Estimates, from a fitted model

Columns: ML-estimated band-gap energy [electron-volts]; ML-estimated compression modulus [GPa]; ML-estimated Young's modulus [GPa]; ML-estimated Debye temperature [K]; ML-estimated high-frequency dielectric constant
K2InGaO4, 3.77 81 95 379 3.13
CsScZnTe₃, 1.45 22.2 34.9 161 6.6
ZnHgTeF, 1.81 43.6 39.9 150 7.5
Rb₂As₄O₁₁, 4.16 64 96 372 2.94
Na₃BAs₂, 1.90 20.7 26.4 222 5.3
Na₂Ga₁.₈₅In₀.₁₅SnS₆, 2.71 24.5 31.1 224 4.34
KYSiSe₄, 2.72 24.6 33.8 196 5.2
PbTe₀.₄₅Se₀.₃₅S₀.₁₉₄O₀.₀₀₆ (space group Fm-3m, no. 225), 0.33 45.7 63 168 23.6
In₁.₈Ga₀.₂HgSe₄, 1.44 34.5 43.2 175 7.6
N₂Sr₃, 0.99 61 69 292 6.0
CaTaNS₂ (space group Pnma, no. 62), 1.48 93 134 339 9.1
Sr₃ZrRuO₇ (space group I4mm, no. 107), 1.11 144 178 450 4.76
Bi₁.₉₇Ca₀.₀₃Se₃, 0.37 40.6 48.6 178 21.7
SrCl₂O₆, 7.41 28.5 32.1 269 2.52
BaLi₄(BO₃)₂, 6.37 58 80 453 2.72
KZn₂BiBr₂O₃, 3.79 28.7 37.0 193 3.46
Mg₄BiAgSe₆, 1.36 52 58 230 8.4
NaBiP₂S₆, 2.00 26.3 34.0 218 6.5
Sn₂I₂O, 1.94 19.0 26.1 134 7.2
Li₂WO₁.₃₆Cl₄.₆₄, 2.11 21.6 30.5 220 3.62
Fe2SnS4, 0.78 59 75 304 10.1
NdSeF, 2.31 94 122 314 6.0
NaYbP₁.₄As₀.₆S₆, 1.98 31.0 40.1 239 5.1
Cs₂Li₁₄Yb₃S₀.₇₅O₁₃.₂₅, 3.42 70 108 443 3.05